Estimated by a model fitted to DFT

Q: What does surrogate HSE06 give for the complex formed by a niobium-for-hafnium substitution and a carbon-for-hafnium substitution in monoclinic HfO2 (remark: shallow levels aren't counted)?
A: The charge-state transition level (-2/-3) referenced to the VBM is 4.63 eV.